## bilayer ThS₃
ML-r2SCAN+rVV10 results
remark: this method failed a lab check
work of adhesion: 0.28 J m-2

## YP (100)/BaS (100)
ML-r2SCAN+rVV10 with HSE06 band edges results
remark: this method failed a lab check
n-type SBH: 1.1 eV

## rhombohedral B2 Ca3 Ge8 Rh7 Sc2 in R3̄
ML-r²SCAN results
compression modulus: 123 GPa

## Sc2Sn9Bi4Te6S12 in R-3m
ML-r2SCAN+rVV10 results
predicted band-gap energy: 0.3 eV

## crystalline Ta3HfN4 on amorphous HfO2
ML-r²SCAN results
remark: a learned potential made the glass
unrelaxed interfacial separation energy per unit area: 1.2 J m-2

## tetragonal Ti-Fe-Pd-Pt compound Ti₄FePd₃Pt₈ in P4/mmm
ML-r²SCAN results
heat of formation: -0.8 eV atom⁻¹

## (1 0 0) cubic Co-Zn compound CoZn₂ surface in Fd3̄m
ML-r²SCAN results
work function Φ: 4.2 eV

## monoclinic lanthanum yttrium scandium sulfide La₂YScS₆ in P2₁/c, S monovacancy (V_S)
ML-HSE06 results
remark: further charges may be stable
(0/-) acceptor level above the valence band: 3.0 eV

## Rb2ThTe3WO15 in Pmc21
an ML model of an optimally tuned hybrid with spin-orbit coupling results
predicted band-gap energy: 4.3 eV

## Si (001) with a Pd₂Ga overlayer
ML-r2SCAN with HSE06 band edges results
remark: this method failed a lab check
n-type SBH: 0.6 eV

## GaSb/In0.625Al0.375As0.875Sb0.125 on GaAs(001)
ML-HSE06+SOC results
remark: this method failed a lab check
conduction-band offset (In₀.₆₂₅Al₀.₃₇₅As₀.₈₇₅Sb₀.₁₂₅ minus GaSb): -0.3 eV

## triclinic P1 Pb6 S2 Se10 Y1 in P1̄
ML-r2SCAN+rVV10 results
remark: without LO-TO splitting
highest optical phonon frequency at Γ: 474 1/cm